Surrogate-model predictions

## Ir(001)/Ta2C(01−11) (anti-CdI2 structure) stack
ML-estimated r2SCAN+rVV10 results
remark: this method has passed no lab check, and failed one on pairs that react
interface separation energy: 5.4 J/m^2

## NbRu(110) [P4/mmm] covered by InTe(100) [Fm-3m]
ML-estimated r2SCAN+rVV10 results
work of separation per unit area: 2.16 J/m^2

## TaGe2(0001) [P6222] covered by Sb2Te(0001) [P-3m1]
ML-estimated r2SCAN+rVV10 results
work of separation per unit area: 1.13 J/m^2

## AgLaOS(102) [P4/nmm] covered by ZnGa2Te4(100) [I-4]
ML-estimated r2SCAN+rVV10 results
work of separation per unit area: 0.39 J/m^2

## Cmcm NiB(010) on R-3m Ba2PCl(10-14)
ML-estimated r2SCAN+rVV10 results
remark: this method failed a lab check: work of separation
work of separation per unit area: 1.15 J/m^2

## CdGeAs2(110) [I-42d] covered by MgCu2(111) [Fd-3m]
ML-estimated r2SCAN+rVV10 results
remark: this method failed a lab check: work of separation
work of separation per unit area: 1.73 J/m^2

## TiAl(101)/MgCO3(10−14) (calcite structure) stack
ML-estimated r2SCAN+rVV10 results
remark: this method failed a lab check: a work of adhesion's change between two substrates
interface separation energy: 0.68 J/m^2

## SiC(110) [F-43m] covered by Mo2N(100) [I41/amd]
ML-estimated r2SCAN+rVV10 results
remark: this method failed a lab check: work of separation
work of separation per unit area: 3.03 J/m^2

## Fd-3m LaNi2(110) on Fd-3m Gd2Ti2O7(110)
ML-estimated r2SCAN+rVV10 results
remark: this method failed a lab check: work of separation
work of separation per unit area: 1.78 J/m^2

## R-3m Ti5Al2C3(0001) on Fd-3m YRh2(110)
ML-estimated r2SCAN+rVV10 results
work of separation per unit area: 4.39 J/m^2

## I-42d ZnSnSb2(100) on I-42d CdSnAs2(100)
ML-estimated r2SCAN+rVV10 results
work of separation per unit area: 1.44 J/m^2

## Cmcm YGe(001) on Fm-3m HfB12(100)
ML-estimated r2SCAN+rVV10 results
work of separation per unit area: 2.66 J/m^2